Output of a DFT surrogate for materials that may not exist.

* Ru2Si2O9 (P1): ML-r2SCAN+SOC Eg (r2SCAN+SOC) 0.81 eV
* PtCrSe4 (P2/m): ML-r2SCAN+rVV10 ε2^inter(5 eV) 6.77